Surrogate-model predictions for possibly hypothetical materials (not calculations)

Formula	Functional	Remark	Young's modulus E [GPa]
amorphous Cu0.54Ni0.26Y0.16Mg0.04 alloy	ML-r²SCAN	a learned potential made the glass; the modulus is about 15% above a fully relaxed glass's	78
a-Hf0.39Ge0.35Zr0.26O2	ML-r2SCAN+rVV10	a learned potential made the glass	113
a-Zr0.82Al0.12Si0.06O1.94	ML-r2SCAN+rVV10	a learned potential made the glass	137
a-Ge-H-Si (32 at.% H and 24 at.% Si, balance Ge, ρ = 2.895 g/cm³)	ML-r2SCAN+rVV10	a learned potential made the glass	149
a-Y0.55Sn0.23Sc0.22O1.615	ML-r2SCAN+rVV10	a learned potential made the glass	121
a-Ti0.38La0.32Ta0.3O1.99	ML-r2SCAN+rVV10	a learned potential made the glass	95
a-LaZrBOxNy (La:Zr:B = 65:19:16, O:N = 45:55)	ML-r2SCAN+rVV10	a learned potential made the glass	78
amorphous Zr61Al23La16 oxide	ML-r2SCAN+rVV10	a learned potential made the glass	127
a-Zn0.81La0.19O1.095	ML-r2SCAN+rVV10	a learned potential made the glass	82
amorphous As52Ga32Se16 oxide	ML-r2SCAN+rVV10	a learned potential made the glass	50
a-Nb0.91Mg0.09O2.365	ML-r2SCAN+rVV10	a learned potential made the glass	68
a-Zr0.14Sb0.47S0.39	ML-r2SCAN+rVV10	a learned potential made the glass	33
a-Ge0.26Si0.37Te0.22Se0.15	ML-r2SCAN+rVV10	a learned potential made the glass	45
a-SiBOxNy (Si:B = 76:24, O:N = 41:59)	ML-r2SCAN+rVV10	a learned potential made the glass	159
a-LaBaOxNy (La:Ba = 68:32, O:N = 60:40)	ML-r2SCAN+rVV10	a learned potential made the glass	50
amorphous Fe68Zr27Si5 oxide	ML-r2SCAN+rVV10	a learned potential made the glass	109
a-B–C (70 at.% B and 30 at.% C, ρ = 2.513 g/cm³)	ML-r2SCAN+rVV10	a learned potential made the glass	379
amorphous Fe0.77Y0.11B0.12 alloy	ML-r²SCAN	a learned potential made the glass; the modulus is about 15% above a fully relaxed glass's	116
amorphous Mg32Hf31Al28Zr9 oxide	ML-r2SCAN+rVV10	a learned potential made the glass	142
amorphous Fe0.52Co0.37B0.11 alloy	ML-r²SCAN	a learned potential made the glass; the modulus is about 15% above a fully relaxed glass's	162
amorphous Zr62La38 oxynitride with 44% N	ML-r2SCAN+rVV10	a learned potential made the glass	107
amorphous Co0.79K0.1W0.05B0.06 alloy	ML-r²SCAN	a learned potential made the glass; the modulus is about 15% above a fully relaxed glass's	89
amorphous Si81Y19 oxynitride with 75% N	ML-r2SCAN+rVV10	a learned potential made the glass	180
amorphous Si34Sb20Se46	ML-r2SCAN+rVV10	a learned potential made the glass	24